tetragonal Y₂PbO [P4/nmm] by ML-r²SCAN → modulus of elasticity in shear 35 GPa
MnP7Si2 [I4/mmm] by ML-r²SCAN → modulus of elasticity in shear 68 GPa
KLaSiS4 [Pnma] by ML-r²SCAN+rVV10 → modulus of elasticity in shear 14 GPa
monoclinic Ra₄La₂Sc₅Al₅O₂₂ [C2/c] by ML-r²SCAN → modulus of elasticity in shear 77 GPa
orthorhombic Ca₃GaN [Cmcm] by ML-r²SCAN → modulus of elasticity in shear 26 GPa
ZrMnFeP2 [I-4m2] by ML-r²SCAN → modulus of elasticity in shear 123 GPa
tetragonal MnCo₂GeN [P4/mmm] by ML-r²SCAN → modulus of elasticity in shear 87 GPa
CoIn2O3F3 [P21/c] by ML-r²SCAN+rVV10 → modulus of elasticity in shear 58 GPa
monoclinic MnCrTe₄ [P2/m] by ML-r²SCAN+rVV10 → modulus of elasticity in shear 14 GPa
rhombohedral Bi₂Se₂S [R3̄m] by ML-r²SCAN → modulus of elasticity in shear 15 GPa
orthorhombic Nb₁₃In₃ [Amm2] by ML-GGA-PBEsol → modulus of elasticity in shear 48 GPa
orthorhombic Sb₄RhCu₃ [Pmm2] by ML-r²SCAN → modulus of elasticity in shear 34 GPa